# Neural-network predictions (not calculations)

[ML-r2SCAN+rVV10] amorphous Ta89W11 oxide (remark: a learned potential made the glass): formation energy = -2.9 eV/atom
[ML-r2SCAN+rVV10] amorphous Nb62Al26Ge12 oxide (remark: a learned potential made the glass): formation energy = -2.8 eV/atom
[ML-DFT-r2SCAN] amorphous Fe67P17W16 (remark: a learned potential made the glass): formation energy = 0.0 eV/atom
[ML-DFT-r2SCAN] tungsten-tantalum-nickel amorphous alloy (67 at.% W, 21 at.% Ta and 12 at.% Ni) (remark: a learned potential made the glass): formation energy = 0.3 eV/atom
[ML-r2SCAN+rVV10] amorphous Si97Zn3 oxide (remark: a learned potential made the glass): formation energy = -3.0 eV/atom
[ML-r2SCAN+rVV10] a-B24Si9.9Y4.2O62 (remark: a learned potential made the glass): formation energy = -2.8 eV/atom
[ML-r2SCAN+rVV10] amorphous As26Ge14Se60 (remark: a learned potential made the glass): formation energy = -0.1 eV/atom
[ML-DFT-r2SCAN] tungsten-strontium-tantalum amorphous alloy (47 at.% W, 39 at.% Sr and 14 at.% Ta) (remark: a learned potential made the glass): formation energy = 0.4 eV/atom
[ML-r2SCAN+rVV10] a-In17.3Sn12.9Zn9O60.8 (remark: a learned potential made the glass): formation energy = -1.7 eV/atom
[ML-r2SCAN+rVV10] a-Si22.1La9.7B5.6O53.2N9.4 (remark: a learned potential made the glass): formation energy = -2.8 eV/atom
[ML-r2SCAN+rVV10] a-Ta17.9Al11.6Hf7.8O32.6N30.1 (remark: a learned potential made the glass): formation energy = -2.3 eV/atom
[ML-r2SCAN+rVV10] a-Ta24.6Ti4.7O70.8 (remark: a learned potential made the glass): formation energy = -3.1 eV/atom
[ML-DFT-r2SCAN] tantalum-nickel-hafnium amorphous alloy (67 at.% Ta, 18 at.% Ni and 15 at.% Hf) (remark: a learned potential made the glass): formation energy = 0.0 eV/atom
[ML-r2SCAN+rVV10] amorphous tantalum-silicon-nitrogen (46 at.% Ta, 24 at.% Si and 30 at.% N, 1.885 g/cm3) (remark: a learned potential made the glass): formation energy = -0.5 eV/atom
[ML-r2SCAN+rVV10] a-Si16.2Zr10.4P5.8O67.6 (remark: a learned potential made the glass): formation energy = -3.1 eV/atom
[ML-r2SCAN+rVV10] amorphous Hf57Al23Zr13La7 oxynitride with 27% N (remark: a learned potential made the glass): formation energy = -3.0 eV/atom
[ML-r2SCAN+rVV10] amorphous Zr63Y22Si15 oxynitride with 36% N (remark: a learned potential made the glass): formation energy = -2.9 eV/atom
[ML-r2SCAN+rVV10] a-Al32.1Ca4.4Si3.6O59.8 (remark: a learned potential made the glass): formation energy = -3.2 eV/atom
[ML-r2SCAN+rVV10] a-Zr19.2Si8.1Ta5.2O67.5 (remark: a learned potential made the glass): formation energy = -3.4 eV/atom
[ML-r2SCAN+rVV10] amorphous arsenic-tellurium-selenium (17 at.% As, 58 at.% Te and 25 at.% Se) (remark: a learned potential made the glass): formation energy = 0.1 eV/atom
[ML-DFT-r2SCAN] amorphous Zr79P21 (remark: a learned potential made the glass): formation energy = -0.6 eV/atom
[ML-r2SCAN+rVV10] a-Si15.3B14.9K11.2O58.6 (remark: a learned potential made the glass): formation energy = -2.7 eV/atom
[ML-DFT-r2SCAN] amorphous Zr70Mo10W20 (remark: a learned potential made the glass): formation energy = 0.2 eV/atom
[ML-r2SCAN+rVV10] amorphous germanium-arsenic-antimony (61 at.% Ge, 8 at.% As and 31 at.% Sb) (remark: a learned potential made the glass): formation energy = 0.2 eV/atom
[ML-r2SCAN+rVV10] a-Ta11.1Ti9.5La7.9Si4.3O67.2 (remark: a learned potential made the glass): formation energy = -3.3 eV/atom
[ML-r2SCAN+rVV10] a-Y14.8Al13.2B12O60 (remark: a learned potential made the glass): formation energy = -3.3 eV/atom
[ML-r2SCAN+rVV10] amorphous Y43Si35Ta22 oxide (remark: a learned potential made the glass): formation energy = -3.4 eV/atom
[ML-DFT-r2SCAN] iron-boron-phosphorus amorphous alloy (81 at.% Fe, 8 at.% B and 11 at.% P) (remark: a learned potential made the glass): formation energy = 0.0 eV/atom
[ML-r2SCAN+rVV10] amorphous N64Si36 at 2.362 g/cm³ (remark: a learned potential made the glass): formation energy = -0.8 eV/atom
[ML-r2SCAN+rVV10] a-Ta24.3Si5O70.7 (remark: a learned potential made the glass): formation energy = -3.0 eV/atom
[ML-r2SCAN+rVV10] amorphous antimony-selenium (63 at.% Sb and 37 at.% Se) (remark: a learned potential made the glass): formation energy = 0.0 eV/atom
[ML-r2SCAN+rVV10] a-Si17.3W14.2Hf3.1O29.4N36 (remark: a learned potential made the glass): formation energy = -1.7 eV/atom